Surrogate-model predictions

Calculations on Te on the Si site next to a Li_i interstitial in silicon with ML-predicted HSE06 (remark: shallow levels aren't counted) yield a thermodynamic +3/+2 level above the valence band of 0.23 eV.